Estimated by a model fitted to DFT

VB₂(101̄2) on Ti₄O₅(001); ML-estimated r2SCAN+rVV10; work of separation W_sep 2.97 J/m^2
Cd(101̄0) on RbIO₃(112̄0); ML-estimated r2SCAN+rVV10 (remark: this method failed a lab check: work of separation); work of separation W_sep 0.49 J/m^2
RuAl(100) on NaRhO₂(0001); ML-estimated r2SCAN+rVV10 (remark: this method failed a lab check: work of separation); work of separation W_sep 1.29 J/m^2
SnSe(100) (Pnma) on BaSiO₃(001); ML-estimated r2SCAN+rVV10; work of separation W_sep 0.5 J/m^2
Ti₅Al₂C₃(0001) on BeAl₂O₄(101); ML-estimated r2SCAN+rVV10 (remark: this method failed a lab check: work of separation); work of separation W_sep 2.33 J/m^2
SrBi₂Ta₂O₉(100) on NaErS₂(101̄4); ML-estimated r2SCAN+rVV10; work of separation W_sep 1.09 J/m^2
PtGeSe(010) on SrAgP(101̄0); ML-estimated r2SCAN+rVV10; work of separation W_sep 0.81 J/m^2
Pm-3m LaPd3(100) on P42/mnm TiO2(100); ML-estimated r2SCAN+rVV10 (remark: this method failed a lab check: work of separation); work of separation W_sep 1.49 J/m^2
I4/mmm CaO2(001) on P3221 SiO2(10-10); ML-estimated r2SCAN+rVV10; work of separation W_sep 1.48 J/m^2
I4/mmm MoSi2(001) on Pm-3m ZrRu(111); ML-estimated r2SCAN+rVV10; work of separation W_sep 4.83 J/m^2
Ta(100) on Cu₃Ge(001); ML-estimated r2SCAN+rVV10; work of separation W_sep 3.78 J/m^2
Mo₂C(010) on Ca₂Al₂O₅(010); ML-estimated r2SCAN+rVV10 (remark: this method failed a lab check: work of separation); work of separation W_sep 2.23 J/m^2
orthorhombic CaSnO₃(100) on PrScO₃(100); ML-estimated r2SCAN+rVV10; work of separation W_sep 3.16 J/m^2
AgCl(100) on CaTiO₃(010); ML-estimated r2SCAN+rVV10; work of separation W_sep 1.05 J/m^2
HfN(100) on TmIn₃(100); ML-estimated r2SCAN+rVV10; work of separation W_sep 2.28 J/m^2
Ti-terminated Ti₂AlN(0001) with a La(111) overlayer; ML-estimated r2SCAN+rVV10 (remark: this method has passed no lab check, and failed one on pairs that react); work of separation W_sep 2.9 J/m^2
Cu(111) on Ni(100); ML-estimated r2SCAN+rVV10; work of separation W_sep 3.94 J/m^2
CoSi(111) on YAg(111); ML-estimated r2SCAN+rVV10; work of separation W_sep 3.18 J/m^2
Fe₃Al(100) on cubic PbTiO₃(110); ML-estimated r2SCAN+rVV10 (remark: this method failed a lab check: work of separation); work of separation W_sep 2.28 J/m^2
CuAu₃(111) on TaN(101̄0) (P6̄m2); ML-estimated r2SCAN+rVV10; work of separation W_sep 1.24 J/m^2
ThTe(111) on ScRh₃(111); ML-estimated r2SCAN+rVV10; work of separation W_sep 3.85 J/m^2
ZrN(100) on ZrSe₂(0001); ML-estimated r2SCAN+rVV10 (remark: this method failed a lab check: work of separation); work of separation W_sep 1.39 J/m^2
RbLaSe₂(0001) on BaSi₂O₅(100); ML-estimated r2SCAN+rVV10; work of separation W_sep 0.85 J/m^2
WO₃(001) with a CuZn(110) overlayer; ML-estimated r2SCAN+rVV10 (remark: this method failed a lab check: a work of adhesion's change between two substrates); work of separation W_sep 0.76 J/m^2